Surrogate-model predictions

crystal; space group; system; theory; remark; result
wurtzite GaN; P63mc; Li on Ga's site next to interstitial Ni; estimated HSE06; shallow levels aren't counted; transition level above valence band (-1/-2) 3.18 eV
ferroelectric orthorhombic HfO₂; -; complex formed by hafnium-site yttrium and hafnium-site tungsten; estimated HSE06; shallow levels aren't counted; transition level above valence band (0/-1) 3.68 eV
monoclinic Ga₂O₃; -; complex formed by the chromium interstitial and gallium-site calcium; ML-predicted HSE06; shallow levels aren't counted; transition level above valence band (0/-1) 4.12 eV
monoclinic HfO₄Zr; Pc, no. 7; complex formed by oxygen-site silicon and zirconium-site scandium, ordered alloy phase; surrogate HSE06; shallow levels aren't counted; transition level above valence band (+1/-1) 3.27 eV
OZn; -; complex formed by zinc-site copper and zinc-site copper; estimated HSE06; shallow levels aren't counted; transition level above valence band (+1/0) 0.23 eV
alpha-Al2O3; R-3c; Sr on Al's site next to interstitial F; estimated HSE06; shallow levels aren't counted; transition level above valence band (+2/+1) 0.36 eV
fluorite CaF₂; -; complex formed by the oxygen interstitial and calcium-site molybdenum; ML-HSE06; shallow levels aren't counted; transition level above valence band (-2/-3) 9.12 eV
molybdenite (MoS₂); P6₃/mmc, no. 194; complex formed by molybdenum-site scandium and molybdenum-site scandium; ML-predicted HSE06; shallow levels aren't counted; transition level above valence band (-3/-4) 1.41 eV
beta-CSi; -; complex formed by carbon-site magnesium and carbon-site silver; ML-HSE06; shallow levels aren't counted; transition level above valence band (+2/+1) 0.41 eV
rutile GeO₂; -; complex formed by the carbon interstitial and germanium-site calcium; estimated HSE06; shallow levels aren't counted; transition level above valence band (+2/0) 2.34 eV
h-BN; P6₃/mmc, no. 194; complex formed by the nickel interstitial and the iron interstitial; ML-predicted HSE06; shallow levels aren't counted; transition level above valence band (+2/+1) 1.23 eV
AlN; -; complex formed by aluminum-site zirconium and aluminum-site scandium; ML-HSE06; shallow levels aren't counted; transition level above valence band (+1/0) 4.26 eV
2H-Se₂W; P6₃/mmc, no. 194; complex formed by tungsten-site tin and tungsten-site boron; ML-estimated HSE06; shallow levels aren't counted; transition level above valence band (-2/-3) 1.04 eV
zircon (O₄SiZr); -; complex formed by the potassium interstitial and a zirconium-on-silicon antisite defect; ML-HSE06; shallow levels aren't counted; transition level above valence band (+1/0) 5.61 eV
α-quartz SiO2; P3221; Ga on Si's site next to P on O's site; estimated HSE06; shallow levels aren't counted; transition level above valence band (+4/+2) 0.94 eV
MgO; Fm-3m; Zr on Mg's site next to interstitial Mg; estimated HSE06; shallow levels aren't counted; transition level above valence band (+4/+3) 3.81 eV